Machine-learning estimates, not calculations

Ta at a site normally held by Hf directly beside the Te_O substitutional defect in monoclinic HfO2 (P21/c) was studied in surrogate HSE06 (remark: shallow levels aren't counted), where its transition level below conduction band (0/-1) equals 0.87 eV.
The 1NN complex of substitutional Cu on the Zn site with one Hf atom in place of a host Zn atom in zincite (ZnO) was studied in ML-HSE06 (remark: shallow levels aren't counted), where its depth of the +2/+1 level below the CBM equals 0.66 eV.
Ni at an interstitial site next to Mg substituting for W in 2H-WSe2 (P63/mmc) was studied in ML-predicted HSE06 (remark: shallow levels aren't counted), where its 0/-1 transition level relative to the CBM (downward) equals 1.02 eV.